# Output of a DFT surrogate for possibly hypothetical materials

With ML-DFT (r2SCAN), we obtain for Ag2 Pt4 Zn3 in P$\bar{3}$m1, No. 164 a plasma frequency of 6.39 eV.

With ML-r²SCAN+rVV10 with HSE06 band edges, we obtain for CaF$_{2}$(111) contacted by ZrH$_{2}$(101) (remark: this method failed a lab check) an electron barrier of 2.55 eV.

Calculations on F1 In1 O4 Se1 in C2/m, No. 12 with ML-DFT (r2SCAN) yield a static dielectric constant of 6.7.

Calculations on the GaAsP (P content 6.25%)/InAlAs (In content 12.5%) heterojunction, strained to In$_{0.15}$Ga$_{0.85}$As (001) with ML-HSE06 + spin-orbit coupling (remark: this method failed a lab check) yield a hole barrier from the first layer into the second of 0.50 eV.

Calculations on Ag6 Co1 F12 in R$\bar{3}$, No. 148 with ML-hybrid DFT (HSE06) yield an estimated band gap of 0.00 eV.

Calculations on amorphous 53.8In$_{2}$O$_{3}$-17.1Ga$_{2}$O$_{3}$-29.1SnO$_{2}$ (mol%) with ML-DFT (r2SCAN) (remark: a learned potential made the glass) yield a static dielectric constant of 15.2.

With ML-DFT (r2SCAN), we obtain for Mg14NiZn in P-6m2 a formation energy of 0.03 eV per atom.

Calculations on O2 Sr1 in I4/mcm, No. 140 with ML-hybrid DFT (HSE06) yield an estimated band gap of 4.58 eV.